formula & theory & remark & work of separation (WoS) [J/m^2] \\
\hline
barium metaplumbate (121) [Imma] on germanium (100) [Fd$\bar{3}$m] & ML-r²SCAN+rVV10 & this method failed a lab check & 2.49 \\
gallium arsenide (110) [F$\bar{4}$3m] on indium nitride (11$\bar{2}$0) [P6$_{3}$mc], lattice match 2 & ML-r²SCAN+rVV10 & this method failed a lab check & 1.14 \\
Ti$_{2}$AlN (0001) [P6$_{3}$/mmc] on strontium zinc oxide (001) [Pnma] & ML-r²SCAN+rVV10 & this method failed a lab check & 3.33 \\
Hf$_{5}$Te$_{4}$ (100) [I4/m] on tin dioxide (100) [P4$_{2}$/mnm] & ML-r²SCAN+rVV10 & this method failed a lab check & 1.57 \\